Estimated by a model fitted to DFT

| Compound | Functional | Remark | Work of separation [J/m²] |
|---|---|---|---|
| Pm-3m ScPt3(100) on Pmmn Ag3Sn(100) | ML-r²SCAN+rVV10 | - | 2.9 |
| V$_3$B$_4$ (001)/RuAl (110) | ML-r²SCAN+rVV10 | - | 4.9 |
| Pt$_3$Sn (111) on top of TiAl-terminated antiperovskite-structured Ti$_3$AlC (001) | ML-r²SCAN+rVV10 | this method has passed no lab check, and failed one on pairs that react | 3.9 |
| NdZn (110)/RbSmO$_2$ (10-14) | ML-r²SCAN+rVV10 | this method failed a lab check: work of separation | 1.2 |
| bcc W (110)/LiPd (10-10) | ML-r²SCAN+rVV10 | - | 4 |
| Cmcm ZrSi2(021) on P63/mmc Sr(0001) | ML-r²SCAN+rVV10 | - | 1.9 |
| Ti$_3$Al (20-21)/Ta$_3$AlC$_2$ (0001) | ML-r²SCAN+rVV10 | - | 5 |
| TaGe$_2$ (10-10)/VH$_2$ (111) | ML-r²SCAN+rVV10 | - | 2.3 |
| P42/n Zr3Si(100) on P63mc GaN(11-20) | ML-r²SCAN+rVV10 | this method failed a lab check: work of separation | 3.3 |
| Os (0001)/Co$_2$FeAl (111) | ML-r²SCAN+rVV10 | - | 4.8 |
| Re (10-10)/TmIn$_3$ (110) | ML-r²SCAN+rVV10 | - | 3.2 |
| Mo (100)/BaNbO$_3$ (100) | ML-r²SCAN+rVV10 | - | 2.9 |
| TiSi (210)/HoTe (100) | ML-r²SCAN+rVV10 | - | 1.4 |
| Ce (111) on top of HfO$_2$ (110) (polar orthorhombic hafnia type) | ML-r²SCAN+rVV10 | this method failed a lab check: a work of adhesion's change between two substrates | 2 |
| Pm-3n Mo3Si(100) on Pnma NiSi(001) | ML-r²SCAN+rVV10 | - | 4.4 |
| Th (100)/Mo$_2$B (001) | ML-r²SCAN+rVV10 | - | 3.3 |
| P4/nmm InBi(001) on P4/mbm Nb3B2(110) | ML-r²SCAN+rVV10 | - | 2.5 |
| Fd-3m YPt2(110) on Pm-3m NbIr3(110) | ML-r²SCAN+rVV10 | - | 4.8 |
| Mo$_3$Te$_4$ (01-12)/ThRh$_3$ (110) | ML-r²SCAN+rVV10 | - | 2.1 |
| YZn (110)/Cu (111) | ML-r²SCAN+rVV10 | - | 2.9 |
| Pbcn FeAl3Si2(100) on Im-3m Cs(100) | ML-r²SCAN+rVV10 | - | 0.9 |
| YPt$_3$ (110)/CaCN$_2$ (11-20) | ML-r²SCAN+rVV10 | this method failed a lab check: work of separation | 1.5 |
| Zr$_2$Ni (110)/VIr$_3$ (110) | ML-r²SCAN+rVV10 | - | 5.6 |
| Fm-3m Au(110) on I-42d CuGaSe2(101) | ML-r²SCAN+rVV10 | this method failed a lab check: work of separation | 1.1 |
| GaAs (100)/InGaAs$_2$ (100) [zincblende (110)] | ML-r²SCAN+rVV10 | - | 0.8 |
| Nb$_3$Pt (100)/Ta$_2$Te$_3$ (20-1) | ML-r²SCAN+rVV10 | - | 1.7 |
| Gd$_2$Sn$_2$O$_7$ (110)/Gd$_3$NbO$_7$ (100) | ML-r²SCAN+rVV10 | - | 1.9 |
| Mg$_3$Sb$_2$ (0001)/InSe (0001) (P-6m2) | ML-r²SCAN+rVV10 | - | 0.3 |
| CuZn(110) on Zr-ended SrZrO3(101) (orthorhombic perovskite structure) | ML-r²SCAN+rVV10 | this method failed a lab check: a work of adhesion's change between two substrates | 1.1 |
| P213 OsSi(110) on P42/mnm Bi2MgO6(110) | ML-r²SCAN+rVV10 | - | 5.1 |
| RuAl (100)/BaCu$_2$Se$_2$ (001) | ML-r²SCAN+rVV10 | this method failed a lab check: work of separation | 3.2 |
| YPt$_3$ (110)/CuAl (001) | ML-r²SCAN+rVV10 | - | 4.7 |